Output of a DFT surrogate for real and hypothetical materials:

Compound  Symmetry  Method  Result
Ac2NHS  I-4m2  ML-r²SCAN shifted to the HSE06 gap  RI at 589 nm (polarization ⊥ c) 2.59
BaErAu₂ intermetallic  P4/mmm  ML-r2SCAN meta-GGA  R at λ = 450 nm 36.5 %